Learned estimates of DFT results for known or invented materials

According to ML-r²SCAN+rVV10, La<sub>4</sub>CoBiSb (lanthanum cobalt bismuth antimonide) (R-3m, rhombohedral) has a highest plasma frequency ω<sub>p</sub> in any direction of 2.70 eV. According to ML-DFT-r2SCAN, FeNi<sub>3</sub>Ge<sub>8</sub>Ir<sub>2</sub> (C2/m, monoclinic) has a highest plasma frequency ω<sub>p</sub> in any direction of 3.14 eV. At the ML-DFT-r2SCAN level, HfVCSi (P63mc) shows a highest plasma frequency ω<sub>p</sub> in any direction of 4.04 eV. According to ML-DFT-r2SCAN, intermetallic NaCd<sub>2</sub> (P6/mmm, hexagonal) has a highest plasma frequency ω<sub>p</sub> in any direction of 7.36 eV.